# Predictions of a model fitted to DFT for materials that may not exist

With ML-r²SCAN, we obtain for the (011) surface of CaGa2Te4 in Cccm an ionization potential of 5.78 eV.
With ML-r²SCAN+rVV10, we obtain for the (111) Pb4 Se5 Sn1 surface in #129 a surface formation energy of 0.38 J/m2.
Calculations on the MgZnO (18.75% Mg)–ZnO heterointerface on In0.3125Al0.6875N(0001) with ML-HSE06 with spin–orbit coupling (remark: this method failed a lab check) yield a ΔEc (second layer relative to the first layer) of -0.27 eV.
With ML-r²SCAN+rVV10, we obtain for Pmn21 TaIrTe4(001) on R-3m Sb(0001) (remark: this method failed a lab check) an interfacial work of separation of 0.32 J/m2.
Calculations on 1L GaTe supported on ZrN(100) with ML-r²SCAN+rVV10 yield an unrelaxed W_sep of 1.00 J/m2.
With ML-r²SCAN+U, we obtain for Co2 In2 Mo3 O12 in #19 a G-modulus of 40.1 GPa.
With ML-r²SCAN, we obtain for Mn11Nb3AlGe2B6 in Fm-3m a K0 of 152 GPa.
Calculations on the (001) surface of ZnAlSbTe in Pmm2 (from the bulk band edges) with ML-r²SCAN yield an ionization potential of 4.86 eV.
With ML-HSE, we obtain for the (0001) As4 N3 O6 Rb1 surface in #191 (from the bulk band edges) an ionization potential of 5.22 eV.
Calculations on the GaAsSb (93.75% Sb)–In0.0625Al0.9375As0.5625Sb0.4375 heterointerface on In0.875Ga0.125As(110) with ML-HSE06 with spin–orbit coupling (remark: this method failed a lab check) yield a ΔEv (first layer relative to the second layer) of 0.71 eV.
Calculations on Fe3Si on SiGe(001) with ML-r²SCAN with HSE06 band edges (remark: this method failed a lab check) yield an electron barrier height of 0.65 eV.
Calculations on sulfur-site arsenic in Cu3 Nb1 S2 Se2 in #35 with ML-HSE (remark: further charges may be stable) yield a donor level (1+/0) above Ev of 0.10 eV.
Calculations on Li10 Mg3 N10 Zn7 in #31 with ML-r²SCAN yield a G-modulus of 91 GPa.
With ML-r²SCAN with HSE06 band edges, we obtain for niobium-site titanium in 1:2 ordered perovskite Ba3MgNb2O9 (remark: further charges may be stable) an acceptor level (0/1-) above Ev of 0.89 eV.
Calculations on BaBeAl(BO3)2F in R3 with ML-HSE yield a predicted E_gap of 7.14 eV.
With ML-r²SCAN, we obtain for Ca1 F4 H2 in #2 a predicted E_gap of 7.71 eV.
Calculations on Im-3m Na(110) on Fm-3m CaO(100) with ML-r²SCAN+rVV10 (remark: this method failed a lab check) yield an interfacial work of separation of 0.34 J/m2.
With ML-r²SCAN+rVV10, we obtain for the (10-10) Cu1 Te2 surface in #164 a work function Φ of 4.82 eV.
Calculations on F6 Nb1 Tl1 in #148 with ML-r²SCAN yield an ion-clamped dielectric constant (r²SCAN) of 2.59.
With ML-r²SCAN+rVV10, we obtain for Pb3 S4 Sr1 in #65 an average LTC at 300 K excluding isotope scattering, from r2SCAN Boltzmann transport calculations of 1.69 W/(m·K).
With ML-r²SCAN+rVV10, we obtain for monolayer phosphorene on Rh(110) an unrelaxed W_sep of 5.04 J/m2.
With ML-r²SCAN, we obtain for Cl6 Ge1 Rb2 in #225 a predicted E_gap of 2.43 eV.
Calculations on the (101) Ge3 Pt7 Sr2 Zr1 surface in #119 with ML-r²SCAN yield a work function Φ of 3.57 eV.
Calculations on a-La0.6Al0.4O1.5 deposited on SiGe3 with ML-r²SCAN with hybrid band edges (remark: a learned potential made the glass; this method failed a lab check) yield a conduction band discontinuity (insulator relative to the semiconductor) of 2.66 eV.